Estimates for ideal, clean interfaces

tetragonal Ta2Ni(110)/fcc Ag(110) by estimated r²SCAN+rVV10 => work of separation 3.45 J/m²
tetragonal Fe2B(001)/SiO2(110) (I-42d) by estimated r²SCAN+rVV10 (remark: this method failed a lab check: work of separation) => work of separation 2.25 J/m²
hexagonal V2AlC(10-10)/tetragonal ZrO2(100) by estimated r²SCAN+rVV10 (remark: this method failed a lab check: work of separation) => work of separation 1.11 J/m²
cubic HfC(100)/hexagonal NbSi2(10-10) by estimated r²SCAN+rVV10 => work of separation 2.63 J/m²
tetragonal ZrH2(101)/TiSi2(001) (Cmcm) by estimated r²SCAN+rVV10 => work of separation 2.45 J/m²
tetragonal TiAl(001)/monoclinic NbTe2(10-1) by estimated r²SCAN+rVV10 => work of separation 2.11 J/m²
tetragonal Ta2Si(101)/tetragonal Nb3Si(100) by estimated r²SCAN+rVV10 => work of separation 4.11 J/m²
hexagonal Hf2S(10-10)/α-MoB(001) by estimated r²SCAN+rVV10 => work of separation 3.15 J/m²
hexagonal Ti(10-10)/CsCl-type HoHg(100) by estimated r²SCAN+rVV10 => work of separation 3.08 J/m²
rhombohedral KErS2(0001)/orthorhombic Sr3As4(010) by estimated r²SCAN+rVV10 => work of separation 0.58 J/m²
P63/mcm Zr5Si3(10-10) on Fm-3m SrO(100) by estimated r²SCAN+rVV10 (remark: this method failed a lab check: work of separation) => work of separation 1.29 J/m²
CuPd(110) on Sc2O3(110) (bixbyite structure) by estimated r²SCAN+rVV10 (remark: this method failed a lab check: a work of adhesion's change between two substrates) => work of separation 1.21 J/m²
I4/mcm W2B(211) on Fm-3m GeTe(100) by estimated r²SCAN+rVV10 (remark: this method failed a lab check: work of separation) => work of separation 2.62 J/m²
R-3m PtCoO2(0001) on F-43m CuI(110) by estimated r²SCAN+rVV10 (remark: this method failed a lab check: work of separation) => work of separation 2.24 J/m²
orthorhombic SrSn(010)/orthorhombic AlGaN2(010) [wurtzite (10-10)] by estimated r²SCAN+rVV10 (remark: this method failed a lab check: work of separation) => work of separation 1.57 J/m²
Fm-3m Ac(111) on Im-3m Ta(100) by estimated r²SCAN+rVV10 => work of separation 2.51 J/m²
tetragonal ZrH2(101)/antifluorite Mg2Si(111) by estimated r²SCAN+rVV10 (remark: this method failed a lab check: work of separation) => work of separation 1.14 J/m²
β-Mo2N(100)/tetragonal ThOTe(001) by estimated r²SCAN+rVV10 (remark: this method failed a lab check: work of separation) => work of separation 1 J/m²
monoclinic ZrTe3(001)/hexagonal ScB2(11-20) by estimated r²SCAN+rVV10 => work of separation 1.15 J/m²
hexagonal Sr(0001)/L12 Ni3Si(111) by estimated r²SCAN+rVV10 => work of separation 2.33 J/m²
cubic LaCd(111)/hexagonal Ta2GaC(0001) by estimated r²SCAN+rVV10 => work of separation 2.9 J/m²
MoSi2-type TaNi2(001)/tetragonal Mo3B2(100) by estimated r²SCAN+rVV10 => work of separation 5.43 J/m²
Fm-3m ZrB12(100) on Pcca BiGaO3(001) by estimated r²SCAN+rVV10 (remark: this method failed a lab check: work of separation) => work of separation 1.87 J/m²
Sr(001) on a WSi2(101) (molybdenum disilicide structure) substrate by estimated r²SCAN+rVV10 (remark: this method has passed no lab check, and failed one on pairs that react) => work of separation 2.16 J/m²